| Crystal | Space group | Theory | ε_2^inter(2 eV) |
|---|---|---|---|
| Hf2ZnNi7As3 | R-3m | ML-r2SCAN meta-GGA | 17.1 |
| tetragonal Sc6V9Sn2Au5 | P4/mmm, tetragonal | ML-r2SCAN meta-GGA | 20.6 |
| tetragonal ZrNiIr5 | P4/mmm, tetragonal | ML-r2SCAN meta-GGA | 27.8 |
| orthorhombic W2Rh3B5 | Imm2, orthorhombic | ML-r2SCAN meta-GGA | 25.1 |
| Pr2BeGe2 | P4/mbm | ML-r2SCAN meta-GGA | 18.7 |
| SrPtAl3 | Pnma | ML-r2SCAN meta-GGA | 16.0 |
| tetragonal Hf4Ru3Ir | I4/mmm, tetragonal | ML-r2SCAN meta-GGA | 17.7 |
| tetragonal Ti2MoCu | P4/mmm, tetragonal | ML-r2SCAN meta-GGA | 26.7 |
| orthorhombic PdPt3 | Cmmm, orthorhombic | ML-r2SCAN meta-GGA | 18.9 |
| rhombohedral Ba2CuIr | R3m, rhombohedral | ML-r2SCAN+rVV10 | 11.4 |
| tetragonal Hf2Fe2Mg | P4/mbm, tetragonal | ML-r2SCAN meta-GGA | 20.8 |
| WPt6Cu | P4/mmm | ML-r2SCAN meta-GGA | 42.6 |
| tetragonal AuNbSn4 | I4/mcm, tetragonal | ML-r2SCAN meta-GGA | 24.3 |
| tetragonal MgHfSb | I4/mmm, tetragonal | ML-r2SCAN meta-GGA | 9.6 |
| tetragonal YSiCu | I4mm, tetragonal | ML-r2SCAN meta-GGA | 14.3 |
| orthorhombic La10Ta3SiPd36Rh | Amm2, orthorhombic | ML-r2SCAN meta-GGA | 22.9 |
| monoclinic La3Y21Bi12Te2 | C2/m, monoclinic | ML-r2SCAN meta-GGA | 10.5 |
| cubic La4Y4Sb3Au4S | F-43m, cubic | ML-r2SCAN meta-GGA | 10.3 |
| Ag7Cr | Fm-3m | ML-r2SCAN meta-GGA | 5.94 |
| hexagonal Mg3Al4Pt2 | P-62m, hexagonal | ML-r2SCAN meta-GGA | 19.9 |
| rhombohedral Br3IrO | R-3c, rhombohedral | ML-r2SCAN meta-GGA | 2.89 |
| hexagonal AuZr2Zn6 | P6/mmm, hexagonal | ML-r2SCAN meta-GGA | 19.0 |
| HgPd2 | P63/mmc | ML-r2SCAN meta-GGA | 19.1 |
| Y2Ga3Al2 | P-3c1 | ML-r2SCAN meta-GGA | 26.8 |
| tetragonal Hf4IrZn | P4/mmm, tetragonal | ML-r2SCAN meta-GGA | 21.6 |
| orthorhombic CaScIn4 | Cmcm, orthorhombic | ML-r2SCAN meta-GGA | 24.5 |
| Sr2Ir3Si | R-3m | ML-r2SCAN meta-GGA | 19.4 |
| orthorhombic La3Ru2Ga9 | Immm, orthorhombic | ML-r2SCAN meta-GGA | 24.8 |
| LaMgNiSn2 | I-4m2 | ML-r2SCAN meta-GGA | 16.3 |
| TmCuGe | P63/mmc | ML-r2SCAN meta-GGA | 19.4 |
| tetragonal CeRu2Zn2 | I4/mmm, tetragonal | ML-r2SCAN meta-GGA | 28.8 |
| orthorhombic Pt2Cr2Ce3 | Cmcm, orthorhombic | ML-r2SCAN meta-GGA | 19.8 |